These calculated values have been blurred a little, so none is exact.

Applied to the Ta–N complex (Ta<sub>Zr</sub>–N<sub>O</sub>) in m-zirconium(IV) oxide, approximate HSE06 gives the metastable donor level (0/1+) below E<sub>c</sub> as about 4.5 eV.
With approximate HSE06, the E<sub>b</sub> for neutral pair from neutral constituents (positive = bound) for the Sb–As complex (Sb<sub>Si</sub>–As<sub>Si</sub>) in elemental silicon is about 0.14 eV.
We consider the Mo Σ5(310) grain boundary with O at interstitial site 3, for which the approximate LDA (VASP, on a learned potential's structure, mesh ang: 32) segregation energy per point defect is -2.3 eV.
When vanadium in Mo at 500 K is treated with approximate r2SCAN, the minimum segregation energy is 0.1 eV.
In this work, the E(dopant in Al<sub>0.25</sub>Ga<sub>0.75</sub>N) − E(dopant in GaN) for O in place of N at the interface of Al0.25Ga0.75N on GaN(0001) (2.85×10¹⁴ per cm²) at the approximate HSE06 level is 0.1 eV.
Using approximate HSE06, we find that the E<sub>b</sub> for neutral pair from neutral constituents (positive = bound) for F on O's site next to a vacancy of In in bixbyite In2O3 (Ia-3) is about 1.28 eV.
[approximate r2SCAN] The energy at the Ge site in bulk Si<sub>0.75</sub>Ge<sub>0.25</sub> relative to the main interface site for N in place of Ge or Si at the interface of Si0.75Ge0.25 on Si(110) (1.19×10¹⁴ per cm²) (remark: another sort of site lies lower; the alloy is an ordered stand-in) is about -0.03 eV.
Approximate HSE06 | a vacancy of Te next to a vacancy of Te in ZnTe (F-43m) (remark: v_Te–v_Te can rearrange into a lower defect; v_Te can rearrange into a lower defect) | E<sub>b</sub> for neutral pair from neutral constituents (positive = bound) | 0.85 eV
Checked the approximate HSE06 segregation energy from bulk GaSb for substitutional Ge on the Ga site at the InAs/GaSb(001) interface (1.33·10¹⁴ at./cm²) and got about -0.02 eV.
If approximate PBE0 is used for Y on Al's site next to interstitial N in wurtzite AlN (P63mc), the resulting acceptor level (1-/0) above E<sub>v</sub> is about 3.6 eV.
According to approximate r2SCAN, the solute–vacancy binding energy E<sub>b</sub> (E<sub>b</sub> > 0 for attraction) for vacancy-mediated Ga diffusion on the Cu sublattice in copper equals about 0.2 eV.
Using approximate HSE06, we find that the metastable double donor level (1+/2+) below E<sub>c</sub> for the Y–C complex (Y<sub>Hf</sub>–C<sub>O</sub>) in monoclinic hafnium(IV) oxide (P2<sub>1</sub>/c, no. 14) is 2.2 eV.
The approximate r2SCAN result for the segregation energy from bulk InP of Zn in place of Ga or In at the interface of In0.5Ga0.5As on InP(001) (1.43×10¹⁴ per cm²) is -0.2 eV.
